# Surrogate-model predictions (not simulated directly)

We ran ML-r2SCAN+U on the (101) surface of FeVO4 in P21212 and found that its ionisation energy is 7.6 eV. When a (1 0 -1)-oriented surface of ordered Sc₂Se₀.₅S₂.₅ in No. 12 is calculated with ML-r2SCAN+rVV10, the ionisation energy is 6.0 eV. We ran ML-r²SCAN on the (-212) surface of Ba2As6O11 in P-1 and found that its ionisation energy is 5.7 eV. We ran ML-r²SCAN on a (0 0 1)-oriented surface of Li₈SiAg₆SeO₁₄ in No. 14 and found that its ionisation energy is 5.0 eV. When a (1 0 -1)-oriented surface of Al₆NbY₃Ca₁₁N₁₈ in No. 6 is calculated with ML-r²SCAN, the ionisation energy is 3.0 eV. When a (1 1 0)-oriented surface of NbThBiO₆ in No. 44 is calculated with ML-r²SCAN, the ionisation energy is 6.5 eV. When a (0 0 1)-oriented surface of ordered Na₀.₅K₁.₅O in No. 12 is calculated with ML-r²SCAN, the ionisation energy is 1.7 eV. When a (11-23)-oriented surface of Ca₂SrAs₆O₁₈ in No. 166 is calculated with ML-r2SCAN+rVV10, the ionisation energy is 7.2 eV. We ran ML-r2SCAN+rVV10 on the (10-10) surface of YInSe3 in R3m and found that its ionisation energy is 5.7 eV. When a (1 0 2)-oriented surface of InZn₂RbTe₄ in No. 121 is calculated with ML-r2SCAN+rVV10, the ionisation energy is 5.1 eV. We ran ML-r2SCAN+rVV10 on the (100) surface of RbSb in P21/c and found that its ionisation energy is 2.5 eV. We ran ML-r2SCAN+rVV10 on a (1 1 0)-oriented surface of BiLiTe₂ in No. 227 and found that its ionisation energy is 5.0 eV. We ran ML-r²SCAN on a (1 1 0)-oriented surface of AlCd₂LiTe₄ in No. 31 and found that its ionisation energy is 5.7 eV. We ran ML-r²SCAN on a (1 0 0)-oriented surface of zinc aluminate in No. 227 and found that its ionisation energy is 6.1 eV. When a (0 1 1)-oriented surface of AlCdAgS₃ in No. 20 is calculated with ML-r2SCAN+rVV10, the ionisation energy is 6.2 eV. When a (2 -1 1)-oriented surface of TaMgLi₃O₅ in No. 2 is calculated with ML-r2SCAN+rVV10, the ionisation energy is 5.9 eV. We ran ML-r2SCAN+rVV10 on a (1 1 0)-oriented surface of Al₂SrRb₄I₂Cl₈ in No. 15 and found that its ionisation energy is 5.1 eV. We ran ML-r2SCAN+rVV10 on the (10-14) surface of Sc3InSe6 in R3 and found that its ionisation energy is 6.0 eV. When a (1 0 -2)-oriented surface of CdNa₂F₄ in No. 14 is calculated with ML-r2SCAN+U+rVV10, the ionisation energy is 7.3 eV. We ran ML-r²SCAN on a (01-12)-oriented surface of MgHfB₂O₆ in No. 148 and found that its ionisation energy is 8.2 eV. When a (0 0 1)-oriented surface of Sc₃CsO₅ in No. 62 is calculated with ML-r2SCAN+rVV10, the ionisation energy is 4.4 eV. We ran ML-r2SCAN+U on a (0 2 1)-oriented surface of PtNiY₂O₆ in No. 14 and found that its ionisation energy is 5.0 eV. We ran ML-r2SCAN+rVV10 on the (132) surface of H31C29N7O9 in P-1 and found that its ionisation energy is 5.5 eV. We ran ML-r²SCAN on the (20-3) surface of Mg2AlZn2NiAgO8 in C2/m and found that its ionisation energy is 5.6 eV.